monoclinic Li2Cu2UTe4 (C2/m, monoclinic)
functional: ML-r²SCAN+rVV10
predicted VBM–CBM gap: 0.14 eV